Y2SO4 (Pbam, no. 55); ML-r2SCAN+U shifted to the HSE06 gap; refractive index at a wavelength of 589 nm: 2.0
CsFe(HPO3)2 (P63mc); ML-r2SCAN+U shifted to the HSE06 gap; refractive index at a wavelength of 589 nm: 1.7
V2AcUO8 (Pmmm, no. 47); ML-r2SCAN+U shifted to the HSE06 gap; refractive index at a wavelength of 589 nm: 2.5
C12Ge8CdN2O4S (P-421m, no. 113); ML-r2SCAN+rVV10 shifted to the HSE06 gap; refractive index at a wavelength of 589 nm: 2.5
Y2Zr6Sc12PbO34 (P63/mmc, no. 194); ML-r2SCAN shifted to the HSE06 gap; refractive index at a wavelength of 589 nm: 2.1
Hf2ZrGeO8 (I-42m, no. 121); ML-r2SCAN+rVV10 shifted to the HSE06 gap; refractive index at a wavelength of 589 nm: 2.1
RbNi2VS4 (Ama2, no. 40); ML-r2SCAN shifted to the HSE06 gap; refractive index at a wavelength of 589 nm: 3.0
CaMnS2 (P21/c, no. 14); ML-r2SCAN shifted to the HSE06 gap; refractive index at a wavelength of 589 nm: 2.4
TlCrNb2O8 (Pnma, no. 62); ML-r2SCAN+U shifted to the HSE06 gap; refractive index at a wavelength of 589 nm: 2.2
YAg2InS4 (P2/m, no. 10); ML-r2SCAN shifted to the HSE06 gap; refractive index at a wavelength of 589 nm: 3.0
SrMg(SO4)2 (P-3m1, no. 164); ML-r2SCAN shifted to the HSE06 gap; refractive index at a wavelength of 589 nm: 1.6
NaMn3O5 (P21/m, no. 11); ML-r2SCAN+U shifted to the HSE06 gap; refractive index at a wavelength of 589 nm: 2.4
Ca6GeSe8 (I4/mmm); ML-r2SCAN+U shifted to the HSE06 gap; refractive index at a wavelength of 589 nm: 2.7
C7H6S4 (P21/c, no. 14); ML-r2SCAN shifted to the HSE06 gap; refractive index at a wavelength of 589 nm: 2.2
LiNa2IrCl6 (P-3m1); ML-r2SCAN+rVV10 shifted to the HSE06 gap; refractive index at a wavelength of 589 nm: 1.8
C18H14N4S3 (C2/c, no. 15); ML-r2SCAN+rVV10 shifted to the HSE06 gap; refractive index at a wavelength of 589 nm: 2.0